Estimates from a network trained on simulations for real and hypothetical materials

Compound & Symmetry & Case & Method & Remark & IP [eV] \\
\hline
SrAcGaHfO6 & P21/m & (111) surface & ML-r²SCAN & - & 5.9 \\
orthorhombic ZnBeAlPN$_{4}$(210) surface & #33 & - & ML-r²SCAN & - & 5.5 \\
orthorhombic GeWO$_{4}$(100) surface & #52 & - & ML-r²SCAN & - & 6.2 \\
Sn2P2S6 & P21/c & (111) surface & ML-r2SCAN+rVV10 & - & 6.0 \\
tetragonal AlAsO$_{4}$(100) surface & #141 & - & ML-r²SCAN & - & 8.4 \\
cubic Ag$_{6}$PbBr$_{8}$(110) surface & #225 & - & ML-r2SCAN+rVV10 & - & 6.0 \\
hexagonal ZnTcO$_{3}$(0001) surface & #186 & - & ML-r²SCAN & - & 5.2 \\
monoclinic SnMoO$_{5}$(11$\bar{1}$) surface & #15 & - & ML-r2SCAN+rVV10 & - & 8.2 \\
tetragonal Zn$_{2}$ZrO$_{4}$(110) surface & #122 & - & ML-r²SCAN & - & 7.2 \\
cubic BiOBr(110) surface & #199 & - & ML-r2SCAN+rVV10 & - & 6.8 \\
triclinic GaHI$_{4}$(013) surface & #2 & - & ML-r2SCAN+rVV10 & - & 6.5 \\
Y2O2S & P-3m1 & (01-11) surface & ML-r²SCAN & - & 5.4 \\
triclinic LiSr$_{2}$Si$_{3}$O$_{8}$(OH) & #2 & (100) surface plane & ML-r²SCAN & - & 6.9 \\
K2S5 & C2/m & (110) surface & ML-r²SCAN & - & 4.2 \\
trigonal NaAgSnCl$_{6}$(10$\bar{1}$2) surface & #163 & - & ML-r2SCAN+rVV10 & - & 6.9 \\
Rb5CuSb2 & R-3m & (0001) surface & ML-r2SCAN+rVV10 & - & 1.9 \\
orthorhombic O(111) surface & #69 & - & ML-r2SCAN+rVV10 & - & 6.9 \\
triclinic K$_{2}$Ba$_{2}$Be$_{3}$As$_{2}$P$_{2}$(1$\bar{1}$0) surface & #1 & - & ML-r2SCAN+rVV10 & - & 3.2 \\
monoclinic LaNS(102) surface & #14 & - & ML-r²SCAN & - & 4.0 \\
orthorhombic Rb$_{2}$AgAs(010) surface & #62 & - & ML-r2SCAN+rVV10 & - & 2.3 \\
monoclinic K$_{2}$WO$_{3}$S(100) surface & #12 & - & ML-r²SCAN & - & 4.6 \\
orthorhombic Li$_{4}$SiGePb$_{2}$Se$_{4}$S$_{4}$(012) surface & #22 & - & ML-r²SCAN & - & 5.5 \\
orthorhombic KHo$_{2}$TaSe$_{4}$(010) surface & #40 & - & ML-r2SCAN+rVV10 & 4f levels left out & 2.1 \\
Fr3Al3OTe4S & P21/c & (11-2) surface & ML-r²SCAN & - & 4.3 \\
tetragonal KInTe$_{2}$(100) surface & #140 & - & ML-r²SCAN & - & 5.7 \\
trigonal Mg$_{3}$P$_{2}$(10$\bar{1}$1) surface & #164 & - & ML-r2SCAN+rVV10 & - & 4.1 \\
K2HgSnSe4 & I-42m & (110) surface & ML-r²SCAN & - & 3.7 \\
monoclinic CaScAlSiO$_{6}$(011) surface & #14 & - & ML-r²SCAN & - & 6.1 \\
triclinic TlNbO$_{3}$(1$\bar{1}$0) surface & #2 & - & ML-r2SCAN+U & - & 5.9 \\
orthorhombic Ba$_{3}$CaCuSi$_{6}$O$_{17}$(001) surface & #40 & - & ML-r²SCAN & - & 5.1 \\
Rb3Tb2Br9 & R-3c & (10-10) surface & ML-r2SCAN+rVV10 & 4f levels left out & 6.9 \\
pyroxene-type BiGaO$_{3}$(010) surface & - & - & ML-r²SCAN & - & 5.0 \\